# Neural-network predictions for materials that may not exist (not calculations)

When BaMnIrO<sub>6</sub> (P312) is calculated with ML-r²SCAN, the log moment slope with log volume is 0.34.

When Sr<sub>3</sub>Y<sub>13</sub>Mg<sub>2</sub>Ni<sub>6</sub> (P4mm) is calculated with ML-r²SCAN, the log moment slope with log volume is 1.23.

When BaNi<sub>3</sub>(PdO<sub>3</sub>)<sub>4</sub> (R32) is calculated with ML-r2SCAN+U, the log moment slope with log volume is 0.18.

When LaScCo<sub>2</sub>Ge<sub>2</sub>C (Cm) is calculated with ML-r²SCAN, the log moment slope with log volume is 3.56.

When LuFeCu<sub>2</sub>SiNiO<sub>8</sub> (P-1) is calculated with ML-r2SCAN+U, the log moment slope with log volume is 0.11.

We ran ML-r²SCAN on ZrVZn<sub>4</sub> (F-43m) and found that its log moment slope with log volume is 0.88.

We ran ML-r²SCAN on VTi<sub>3</sub>Ge<sub>2</sub> (I4mm) and found that its log moment slope with log volume is 5.32.

We ran ML-r2SCAN+U on Mg<sub>5</sub>Cu<sub>2</sub>Ni<sub>5</sub>O<sub>12</sub> (Pmma) and found that its log moment slope with log volume is 0.13.

When CrCoSi<sub>2</sub>O<sub>2</sub> (Cccm) is calculated with ML-r²SCAN, the log moment slope with log volume is 0.75.

We ran ML-r²SCAN on Al5In2Fe5Ni (P-3m1) and found that its log moment slope with log volume is 1.23.

When Nb<sub>3</sub>FeCuPt<sub>7</sub> (P4/mbm) is calculated with ML-r²SCAN, the log moment slope with log volume is 0.71.

We ran ML-r²SCAN on AgCu<sub>2</sub>SiF<sub>8</sub> (P-1) and found that its log moment slope with log volume is -0.01.